Surrogate-model predictions

| compound | space group | case | method | remark | result |
|---|---|---|---|---|---|
| bixbyite Y2O3 | - | Sc on interstitial sites [+3] | ML-r2SCAN | - | migration barrier 1.7 eV |
| litharge-type SnO | - | nearest-neighbour pair of the Ti-on-Sn substitution and Ga substituting for Sn | ML-HSE06 | - | binding energy for Ga_Sn(0) + Ti_Sn(0) → Ga_Sn–Ti_Sn(0) 0 eV |
| cuprite Cu2O | - | C_O-V_Cu complex | ML-predicted HSE06 | - | binding energy of the complex formed via C_O(0) + v_Cu(0) → C_O–v_Cu(0) 1.24 eV |
| β-Si3N4 | P63/m | complex of beryllium substituting for silicon and substitutional sulfur on the nitrogen sublattice | ML-HSE06 | - | neutral binding energy 5.95 eV |
| alpha-Al2O3 | R-3c | nearest-neighbor pair of an oxygen atom occupying an aluminum site and a Be_Al substitution | ML-HSE06 | - | defect-pair binding energy for Be_Al(-1) + O_Al(-4) → Be_Al–O_Al(-5) -0.83 eV |
| bulk hexagonal BN | - | Nb(i) in charge state 0 | ML-predicted r2SCAN | - | migration energy 0.43 eV |
| m-HfO2 | - | nearest-neighbor pair of interstitial Na and a Na atom at an interstitial site | ML-HSE06 | shallow levels aren't counted | transition level above valence band (0/-1) 5.69 eV |
| quartz (SiO2) | P3221 | F on O's site next to interstitial Cu | ML-predicted HSE06 | - | association energy for F_O(+1) + Cu_i(+2) → F_O–Cu_i(+3) -1.83 eV |
| Hf0.5Zr0.5O2 in hafnia's polar orthorhombic form, with Hf and Zr in alternate (001) planes | - | In in place of one Zr atom next to a Zn atom occupying a Zr site | ML-predicted HSE06 | - | neutral complex dissociation energy 0.78 eV |
| 4H-SiC | - | B on C's site next to Sc on C's site | ML-estimated HSE06 | shallow levels aren't counted | thermodynamic +1/0 level above the valence band 0.95 eV |
| zinc-blende InP | - | F-on-P substitution and one Ni atom in an interstitial position side by side | surrogate HSE06 | - | E_B (neutral) 0.65 eV |
| β-Ga2O3 | C2/m | nearest-neighbor pair of a Li_i interstitial and Si on the Ga site | ML-predicted HSE06 | - | neutral binding energy -0.36 eV |